Learned estimates of DFT results.

| Formula | Symmetry | Functional | Result |
|---|---|---|---|
| KLi2Na2NbO5 | Aea2 | ML-r²SCAN | effective hole mass 4 m0 |
| NbO6RbU | P21 | ML-r²SCAN | effective hole mass 4 m0 |
| Mn3Ti3Sn2O16 | Cm | ML-r²SCAN | effective hole mass 6 m0 |
| DyH9N2O8Te5 | C2221 | ML-r2SCAN+rVV10 | effective hole mass 2.1 m0 |
| Gd(SO4)Cl | P21/c | ML-r²SCAN | effective hole mass 3.0 m0 |
| AuBaSTe2Y | Cmcm | ML-HSE06 with spin-orbit coupling where it matters, averaged at 300 K, over all directions | direction-averaged hole mass from HSE06 0.4 m0 |
| InBF4 | Pnma | ML-r²SCAN | effective hole mass 5 m0 |
| C22H32N2O5 | P1 | ML-r2SCAN+rVV10 | effective hole mass 15 m0 |
| Ga2S2Se2Zn | C2 | ML-r²SCAN | effective hole mass 0.7 m0 |
| CaO7Rb2Sb2 | I4/mmm | ML-r²SCAN | effective hole mass 4 m0 |
| AuCl5F4OsRb2 | C2/m | ML-r2SCAN+rVV10 | effective hole mass 5 m0 |
| F18Pb3Y4 | P-421c | ML-r²SCAN | effective hole mass 7 m0 |
| Co6In3O30S3Tl5 | P21 | ML-r²SCAN | effective hole mass 13 m0 |
| Cd2HgS2Se | Cmc21 | ML-r2SCAN+rVV10, averaged at 300 K | average effective mass of holes 1.0 m0 |
| BaLaO6ScTi | Pmma | ML-r²SCAN | effective hole mass 2.5 m0 |
| Sc2AlNbO8 | Cmmm | ML-r2SCAN+U | effective hole mass 2.0 m0 |
| Ba4Ir4NbO20PSr4 | Cmc21 | ML-r²SCAN | effective hole mass 6 m0 |
| Ba2MoSe7 | P63cm | ML-r2SCAN+rVV10 | effective hole mass 2.1 m0 |
| Cd6O(BO3)3F | Pbcm | ML-r²SCAN | effective hole mass 2.5 m0 |
| C26H24Br6Fe2P2 | P-1 | ML-r2SCAN+rVV10 | effective hole mass 33 m0 |
| CuNaSe3U | Cmcm | ML-r²SCAN | effective hole mass 4 m0 |
| In2Se6U | P42/mnm | ML-r²SCAN | effective hole mass 1.3 m0 |
| Cu2HfSeS2 | C2/m | ML-r²SCAN | effective hole mass 0.8 m0 |
| As2Bi6O16Zr | C2 | ML-r²SCAN | effective hole mass 5 m0 |
| RbSc2F7 | Cmmm | ML-r2SCAN+rVV10 | effective hole mass 7 m0 |
| Cr2MgO7 | C2/c | ML-r²SCAN | effective hole mass 10 m0 |
| Na2TaNbO4 | P-3m1 | ML-r²SCAN | effective hole mass 0.7 m0 |
| CsGeF5 | Imma | ML-r²SCAN | effective hole mass 11 m0 |
| F6In2KSc | Fm-3m | ML-r²SCAN | effective hole mass 2.8 m0 |
| AgBr6K2Rh | P-3m1 | ML-r2SCAN+rVV10 | effective hole mass 3.0 m0 |
| C12H12ClNO2S3 | P-1 | ML-r2SCAN+rVV10 | effective hole mass 8 m0 |
| AsCa2IrO15Si4 | C2/m | ML-r²SCAN | effective hole mass 7 m0 |